Estimated by a model fitted to DFT

4H-SiC in P63mc, 1NN complex of the Nb_C substitutional defect with O on the C sublattice; ML-predicted HSE06; binding energy associated with Nb_C(+1) + O_C(+2) → Nb_C–O_C(+3): -0.27 eV
wurtzite GaN in P63mc, Mg_Ga-Y_Ga pair; ML-HSE06; binding energy at E_F = the conduction band's bottom: 0.01 eV
α-Al2O3, Y on the Al site next to a N interstitial; surrogate HSE06; binding energy when E_F lies at the conduction band's bottom: 0.35 eV
m-HfO2, Be_Hf substitutional defect and Li at an interstitial site side by side; ML-estimated HSE06; neutral-state association energy: 5.54 eV